Every entry in this file is a machine-learned estimate of what the listed functional would return, not a calculated or measured result. Some random noise has been added.

Q: What is the ML-hybrid DFT (HSE06) complex binding energy (positive if bound) for neutral pair from neutral constituents for iron at the gallium position neighboring iron at an interstitial site in monoclinic gallium(III) oxide? A: 1.0 eV.
The ML-hybrid DFT (HSE06) E$_{b}$ (neutral pair from neutral constituents, > 0 is attractive) for the complex formed by a native carbon interstitial and a native carbon interstitial ($\mathrm{C_{i}}$–$\mathrm{C_{i}}$) in C (Fd$\bar{3}$m) is 3.29 eV.
For reference, the ML-DFT (r2SCAN) dopant segregation energy for B substituting for Si at the Hf/Si(001) interface (remark: an idealized interface) is about -1.29 eV.
Density functional theory with ML-hybrid DFT (HSE06) puts the E_bind (energy released on pairing) for neutral pair from neutral constituents for Bi on O's site next to Cu on Al's site in theta-Al2O3 (C2/m) at 3.95 eV.
Next is one vanadium atom in an interstitial position in the interfacial region of CoSi/SiGe(110) (remark: an idealized interface), where ML-DFT (r2SCAN) puts the segregation energy (minimum dopant energy over interface sites minus its energy within the semiconductor) at about -2.7 eV.
Q: What is the ML-DFT (r2SCAN) segregation energy (best interface site versus semiconductor bulk, negative values favour pile-up) for interstitial Hf at the buried interface of Ti2Ga3-covered Si(111) (remark: an idealized interface)? A: -2.01 eV.
In this work, the cumulative binding energy for the vacancy-dopant cluster NSe3V in Si (remark: all defects neutral) at the ML-hybrid DFT (HSE06) level is about 10.5 eV.
The ML-hybrid DFT (HSE06) binding energy (positive if they attract) (between neutral defects) for an interstitial Zr atom neighboring a Ga dopant on a Ge site in zinc blende GeSi (an ordered alloy) is 1.8 eV.
Modelling C on O's site next to Cl on O's site in rutile TiO2 (P42/mnm) with ML-hybrid DFT (HSE06), one finds that the complex binding energy for neutral defects (isolated defects minus complex) is 1.49 eV.
With the ML-hybrid DFT (HSE06) functional, the neutral complex binding energy for the 1NN complex of a vacancy on the S sublattice with the Ca-on-Mo substitution in 1L-MoS2 works out to about 2.6 eV.
If ML-DFT (r2SCAN) is used for As on the Ge sublattice sitting between the Yb (fcc) film and the Ge(110) surface (remark: an idealized interface), the resulting interface segregation energy is -1.5 eV.
For a system consisting of Se occupying one Si site at the boundary between SiGe(110) and a film of Re (hcp) (remark: an idealized interface), the ML-DFT (r2SCAN) best-site segregation energy is -2.33 eV.
Density functional theory with ML-hybrid DFT (HSE06) puts the association energy (positive means attraction) for neutral pair from neutral constituents for an Al dopant on a Ge site adjacent to a S dopant on a Ge site in zincblende Si0.5Ge0.5 (F-43m, cubic, ordered mixed crystal) at 1.1 eV.
We consider the Co_i-Cr_Ge complex in zincblende Si0.5Ge0.5 (compositionally ordered alloy), for which the ML-hybrid DFT (HSE06) binding energy (positive if they attract) (between neutral defects) is 1.9 eV.
Property: relaxed separation work (lower of the values for leaving the impurity on the film or on the substrate); system: Pb(001) deposited over Cr at an areal density of 8.4 nm^-2 on YF3(001) (remark: this method failed a lab check: a work of adhesion's change between two substrates); ML-r2SCAN+rVV10 value: 0.7 J m⁻².
For a system consisting of the v(Ge)-Na(Ge) complex in Ge, the ML-hybrid DFT (HSE06) binding energy (positive if they attract) (between neutral defects) is about 2.2 eV.
Result for a complex of a tungsten interstitial and a ruthenium interstitial in diamond cubic Si (Fd3̄m), ML-hybrid DFT (HSE06) level, binding energy (positive if they attract) (between neutral defects): about 1.10 eV.
[ML-DFT (r2SCAN)] The segregation energy for an extra Al atom between lattice sites at the Ge(001) face beneath a layer of PdSi (MnP type) (remark: an idealized interface) is -3.3 eV.
